# Output of a DFT surrogate for known or invented materials (not simulated directly)

| Compound | Space group | Functional | Remark | Estimated band gap [eV] |
|---|---|---|---|---|
| SrGa₂Si₄ | Cmc2₁ | ML-hybrid DFT (HSE06) | - | 0.0 |
| Ti5Se | Imma | ML-hybrid DFT (HSE06) | - | 0.0 |
| HgCdFSe | R3m | ML-HSE06 with spin-orbit coupling | - | 0.2 |
| CsK₂Ag₃Sb₂ | R-3m | an ML model of an optimally tuned hybrid with spin-orbit coupling | - | 1.8 |
| CsIn₂Br₃ | Cmcm | ML-hybrid DFT (HSE06) | - | 2.2 |
| Dy₅(BO₃)₂F₉ | C2/c | ML-hybrid DFT (HSE06) | 4f levels left out | 7.9 |
| W₂Si₃O₁₂ | Pbcn | ML-hybrid DFT (HSE06) | - | 4.3 |
| ordered TiBr₂.₂₅Cl₀.₇₅ | I-42d | ML-hybrid DFT (HSE06) | - | 2.3 |